Learned estimates of DFT results for materials that may not exist (not simulated directly).

We ran ML-r2SCAN+rVV10 on cubic TbHg(110) deposited on half-Heusler TaRuSb(110) (remark: this method failed a lab check) and found that its work of separation W$_{sep}$ is 2.73 J/m2.
When I4/mcm Ta2Si(211) on I-42d SiO2(110) is calculated with ML-r2SCAN+rVV10 (remark: this method failed a lab check), the work of separation W$_{sep}$ is 2.26 J/m2.
When cubic SiC$_{2}$N$_{4}$(110) deposited on tetragonal BaSrTi$_{2}$O$_{6}$(100) [perovskite (110)] is calculated with ML-r2SCAN+rVV10 (remark: this method failed a lab check), the work of separation W$_{sep}$ is 0.93 J/m2.
When FeB-type ZrGe(001) deposited on cubic BP(100) is calculated with ML-r2SCAN+rVV10 (remark: this method failed a lab check), the work of separation W$_{sep}$ is 2.43 J/m2.
We ran ML-r2SCAN+rVV10 on cubic RuAl(100) deposited on tetragonal TiAlN$_{2}$(110) [rock salt (100)], coincidence cell 3 (remark: this method failed a lab check) and found that its work of separation W$_{sep}$ is 4.83 J/m2.
We ran ML-r2SCAN+rVV10 on monoclinic Cu$_{2}$GeSe$_{3}$(010) deposited on cubic Co$_{2}$MnGa(100), coincidence cell 2 (remark: this method failed a lab check) and found that its work of separation W$_{sep}$ is 2.62 J/m2.
When hexagonal Co(0001) deposited on cubic InAs(111)A is calculated with ML-r2SCAN+rVV10 (remark: this method failed a lab check), the work of separation W$_{sep}$ is 2.08 J/m2.
We ran ML-r2SCAN+rVV10 on hexagonal BeO(10$\bar{1}$0) deposited on fcc Ag(110) (remark: this method failed a lab check) and found that its work of separation W$_{sep}$ is 0.72 J/m2.
We ran ML-r2SCAN+rVV10 on Pm-3m MgAg(100) on P-3m1 MgBr2(0001) (remark: this method failed a lab check) and found that its work of separation W$_{sep}$ is 0.24 J/m2.
When cubic Ir(110) deposited on orthorhombic BaH$_{2}$(011) is calculated with ML-r2SCAN+rVV10 (remark: this method failed a lab check), the work of separation W$_{sep}$ is 2.66 J/m2.
When orthorhombic AlInN$_{2}$(100) [wurtzite (11-20)] deposited on marcasite-type CuSe$_{2}$(010) is calculated with ML-r2SCAN+rVV10 (remark: this method failed a lab check), the work of separation W$_{sep}$ is 1.07 J/m2.
When cubic SrSe(100) deposited on anti-Ruddlesden-Popper Ca$_{4}$P$_{2}$O(001), coincidence cell 2 is calculated with ML-r2SCAN+rVV10 (remark: this method failed a lab check), the work of separation W$_{sep}$ is 0.67 J/m2.
We ran ML-r2SCAN+rVV10 on trigonal MgO$_{2}$H$_{2}$(0001) deposited on cubic Si(110) (remark: this method failed a lab check) and found that its work of separation W$_{sep}$ is 0.23 J/m2.
When hexagonal GaS(0001) deposited on orthorhombic BaMgF$_{4}$(010) is calculated with ML-r2SCAN+rVV10 (remark: this method failed a lab check), the work of separation W$_{sep}$ is 0.23 J/m2.
We ran ML-r2SCAN+rVV10 on spinel ZnRh$_{2}$O$_{4}$(110) deposited on tetragonal CuInSe$_{2}$(110) (remark: this method failed a lab check) and found that its work of separation W$_{sep}$ is 1.90 J/m2.
We ran ML-r2SCAN+rVV10 on MAX-phase Ti$_{2}$AlN(0001) deposited on β-BaB$_{2}$O$_{4}$(11$\bar{2}$0) (remark: this method failed a lab check) and found that its work of separation W$_{sep}$ is 1.21 J/m2.
We ran ML-r2SCAN+rVV10 on B2 HoRh(110) deposited on orthorhombic Sr$_{3}$GeO(010) (remark: this method failed a lab check) and found that its work of separation W$_{sep}$ is 1.39 J/m2.
We ran ML-r2SCAN+rVV10 on orthorhombic ScAlN$_{2}$(010) [wurtzite (10-10)] deposited on cubic HfO$_{2}$(110) (remark: this method failed a lab check) and found that its work of separation W$_{sep}$ is 2.32 J/m2.
When Chevrel-phase Mo$_{3}$Te$_{4}$(01$\bar{1}$2) deposited on tetragonal HgCdTe$_{2}$(100) [zincblende (110)] is calculated with ML-r2SCAN+rVV10 (remark: this method failed a lab check), the work of separation W$_{sep}$ is 0.36 J/m2.
We ran ML-r2SCAN+rVV10 on monoclinic LaVO$_{4}$(001) deposited on rhombohedral NaBiO$_{3}$(0001) (remark: this method failed a lab check) and found that its work of separation W$_{sep}$ is 0.53 J/m2.
We ran ML-r2SCAN+rVV10 on hexagonal YCuO$_{2}$(10$\bar{1}$0) deposited on tetragonal Ba$_{2}$CaWO$_{6}$(101), coincidence cell 3 (remark: this method failed a lab check) and found that its work of separation W$_{sep}$ is 0.95 J/m2.
We ran ML-r2SCAN+rVV10 on P42/mnm CoF2(100) on Fm-3m Rb2PtCl6(110) (remark: this method failed a lab check) and found that its work of separation W$_{sep}$ is 0.39 J/m2.
When cubic RbF(100) deposited on hexagonal LaGa$_{2}$(10$\bar{1}$2) is calculated with ML-r2SCAN+rVV10 (remark: this method failed a lab check), the work of separation W$_{sep}$ is 0.71 J/m2.
When trigonal Se(10$\bar{1}$0) deposited on orthorhombic Ca$_{2}$Ge(001) is calculated with ML-r2SCAN+rVV10 (remark: this method failed a lab check), the work of separation W$_{sep}$ is 1.84 J/m2.